Approximate values from a learned model for known or invented materials

## In<sub>2</sub>Pd<sub>3</sub>Hf in Cmmm
ML-r2SCAN results
imaginary dielectric function ε<sub>2</sub> (interband only) at 5 eV: 9.8

## CuSn4 in I4/mmm
ML-r2SCAN results
imaginary dielectric function ε<sub>2</sub> (interband only) at 5 eV: 3.59

## BiGa<sub>2</sub>Mg<sub>4</sub> in Cmcm
ML-r2SCAN results
imaginary dielectric function ε<sub>2</sub> (interband only) at 5 eV: 3.67

## Re<sub>2</sub>GdP<sub>2</sub> in I4/mmm
ML-r2SCAN results
imaginary dielectric function ε<sub>2</sub> (interband only) at 5 eV: 11.6

## La3Mg6In3Ag12Au5 in Imm2
ML-r2SCAN results
imaginary dielectric function ε<sub>2</sub> (interband only) at 5 eV: 4.82

## PtNb<sub>3</sub>C in Cmcm
ML-r2SCAN results
imaginary dielectric function ε<sub>2</sub> (interband only) at 5 eV: 12.6

## Nb<sub>3</sub>Ta<sub>3</sub>Sc<sub>4</sub>C<sub>8</sub> in P-1
ML-r2SCAN results
imaginary dielectric function ε<sub>2</sub> (interband only) at 5 eV: 9.6

## GaPd<sub>3</sub>Sr<sub>4</sub> in Pmm2
ML-r2SCAN results
imaginary dielectric function ε<sub>2</sub> (interband only) at 5 eV: 3.13

## Co<sub>5</sub>Ga<sub>2</sub>Mn<sub>5</sub>As<sub>2</sub> in Pma2
ML-r2SCAN results
imaginary dielectric function ε<sub>2</sub> (interband only) at 5 eV: 8.8

## InSi3Ir4 in I-42m
ML-r2SCAN results
imaginary dielectric function ε<sub>2</sub> (interband only) at 5 eV: 11.2

## In<sub>11</sub>RhV in C2/m
ML-r2SCAN results
imaginary dielectric function ε<sub>2</sub> (interband only) at 5 eV: 4.33

## In<sub>2</sub>Sc<sub>4</sub>N in I4<sub>1</sub>/amd
ML-r2SCAN results
imaginary dielectric function ε<sub>2</sub> (interband only) at 5 eV: 8.19